Estimates, from a fitted model

# ML-estimated ΔH_f [eV/atom]; ML-estimated Young's modulus [gigapascals]
BiYb₃, -0.63 50
LiAlBr₄ [P2₁/c, monoclinic], -1.54 14.7
Y₄Al₂₃Si₆, -0.27 101
LuGe₅, -0.27 116
TbFO [P4/nmm, tetragonal], -4.19 174
GaSBr₇, -0.50 13.8
Mg₂ZrO₄, -3.40 222
La₄Sc₃Fe₇S₁₉, -1.53 90
CeSi₆, -0.26 138
Mn₂.₆₆Rh₅B₁.₈₈Ga₀.₁₂ [P4/mbm, tetragonal], -0.43 220
ordered MgI₀.₅Cl₁.₅, -1.96 30.3
Sm₂Se₂O₉, -2.19 101
Sr₃P₂Se₈, -1.22 42.9
AlIO [Pmmn, orthorhombic], -2.21 53
LiAlS₂, -1.50 60
BaBi₂O₄, -1.80 46.0
NbN₂, -0.73 486
BaI2(H2O)2, -1.40 23.7
SrNd₂O₄, -3.53 139
Ba₂CsCu₂I₄Br₅, -1.50 20.2
HfSi₃, -0.46 232
LaF₂, -3.91 85
Zr₀.₉Hf₀.₁N₀.₅₆, -1.50 238
O4Pr, -1.99 80
Ge₃Os, -0.10 205
EuSi₄, -0.35 118
RbIBr₂, -1.12 12.3
MnGe₁₂, 0.03 118
Si₃Co₂, -0.39 252
Cs₄CoPbI₆Br₂, -1.32 14.7
Sc₂FeCu, -0.22 109
KSr₁₅Sb₁₁, -1.12 43.6